Q: What does ML-r²SCAN give for La2NiCu3Si4 in P-4m2?
A: The formation enthalpy with spin-orbit coupling is -0.62 eV atom⁻¹.

Q: What does ML-r²SCAN give for orthorhombic PuCoNi in Imma?
A: The atomisation energy per atom is 4.43 eV atom⁻¹.

Q: What does ML-r2SCAN+rVV10 give for trigonal La₂Bi₂Te₅ in P3̄m1?
A: The atomisation energy per atom is 3.93 eV atom⁻¹.

Q: What does ML-r2SCAN+rVV10 give for tetragonal Sc₄InTe₅Br in P4/mmm?
A: The stiffness matrix element C33 is 73 GPa.

Task: estimate the ML-r2SCAN+U result for rhombohedral Ba₃FeRhO₆ in R3̄c (calculated at 300 K).
Answer: lattice thermal conductivity at a grain size of 100 nm 3.41 W m⁻¹ K⁻¹

Q: What does ML-r²SCAN give for orthorhombic Sc₂Mn₃Al₄ in Cmce?
A: The smallest principal plasma frequency is 1.69 eV.

Task: estimate the ML-r2SCAN+rVV10 result for K2Li2PuTe4 in C2/m.
Answer: energy offset ΔE to the next same-spin valence band 0.082 eV

Task: estimate the ML-r2SCAN+U result for Sr3Nb2VO9 in P-3m1.
Answer: maximum sphere-projected spin moment 1.90 Bohr magnetons